Surrogate-model predictions

Within ML-r²SCAN, Pd migration by the interstitial mechanism in Ga2O3 (C2/m) (β-phase, charge +3) is found to have a migration barrier of 0.9 eV.
Interstitial K diffusion in cuprite Cu₂O (No. 224) (1+ charge state) was studied in ML-HSE, where its migration barrier equals 0.22 eV.
A Li–In defect pair (LiAl–InAl) in α-Al₂O₃ (No. 167) was studied in estimated HSE (remark: shallow levels aren't counted), where its (−/2−) CTL above the VBM equals 1.58 eV.
A Na–S defect pair (Naᵢ–S_Si) in diamond cubic Si was studied in ML-estimated HSE (remark: shallow levels aren't counted), where its (2+/+) CTL above the VBM equals 0.09 eV.